Estimates only: a machine-learned model predicted what each named method would give, and no value below is a calculation or measurement. Some random noise has been added.

For the pair binding energy for neutral defects (positive = bound) for a complex of carbon at an interstitial site and vanadium at an interstitial site in rutile germania, the ML-predicted HSE06 value is 2.1 eV.
With the ML-predicted HSE06 functional, the E$_{b}$ (neutral defects, positive = bound) for the zinc-tantalum pair (Zn$_{i}$–Ta$_{La}$) in rhombohedral lanthanum aluminate (R$\bar{3}$c) works out to about 3.86 eV.
The ML-predicted HSE06 functional places the binding energy (positive if they attract) (between neutral defects) for a complex of a Bi-for-In substitution and a Ta-for-In substitution in ZB InP at about 0.9 eV.
ML-predicted HSE06 predicts the pairing energy (energy released on pairing) for neutral pair from neutral constituents for germanium-site phosphorus next to oxygen-site phosphorus in rutile germanium dioxide to be 1.71 eV.
In the case of Be on Al's site next to interstitial Hf in rhombohedral LaAlO3 (R-3c), the binding energy (positive if they attract) (between neutral defects) from ML-predicted HSE06 is 8.2 eV.
We consider the (Ti$_{Ga}$ + Re$_{Ga}$) complex in gallium nitride, for which the ML-predicted HSE06 E$_{b}$ (energy cost of separating the pair) for neutral defects is about 0.3 eV.
The binding energy of the complex (> 0 is attractive) for neutral defects for an Ag_i-Zn_Ti pair in anatase TiO2, according to ML-predicted HSE06, is 3.25 eV.
The ML-predicted HSE06 value of the binding energy (positive if they attract) (between neutral defects) for a Cd–Pd defect pair (Cd_{B}–Pd_{i}) in h-boron nitride (P6_3/mmc, hexagonal) is 4.7 eV.
If ML-predicted HSE06 is used for Na at an interstitial site next to Mo at an interstitial site (Naᵢ–Moᵢ) in cubic Y₂O₃, the resulting Eb (neutral pair from neutral constituents, positive if bound) is 0.4 eV.
